A fitted model's guesses (not simulated directly)

Task: estimate the ML-r²SCAN result for SrBa₅S₆ (C2/m, no. 12).
Answer: K 46 GPa

Q: What does ML-r2SCAN+rVV10 give for Y₂AsSn (P6₃/mmc, no. 194)?
A: The longitudinal acoustic velocity is 4.65 km s⁻¹.